Machine-learning estimates, not calculations

zinc-blende SiGe (space group F-43m), B on Ge's site next to interstitial Na, an ordered alloy by surrogate HSE06 → complex binding energy (Fermi level at the conduction band minimum, isolated defects minus complex) 0.29 eV